Compound	Functional	Remark	Result
GaAs1−xSbx (x = 0.125)–InxAl1−xAs (x = 0.25) heterointerface (substrate: CdS0.125Se0.875(110))	ML-HSE06 + spin-orbit coupling	this method failed a lab check	electron barrier from the first layer into the second 0.73 eV
PdTe2/HfSe2 monolayer	ML-r2SCAN+rVV10 with HSE06 band edges	this method failed a lab check	electron barrier 0.27 eV